Surrogate-model predictions

[surrogate DFT-HSE06] baddeleyite-type HfO2, (Al_{Hf} + Hf_{i}) complex: pairing energy (neutral defects, positive if bound) = 5.3 eV